Machine-learning estimates for known or invented materials

[ML-DFT (r2SCAN)] crystalline W3Zn on amorphous Al2O3 (remark: a learned potential made the glass): work per unit area to separate the interface without relaxation = 2.42 J/m^2
[ML-DFT (r2SCAN)] (20-3) Al₇Gd₈NiO₂₄ surface (P-1, #2): ionization potential = 6.12 eV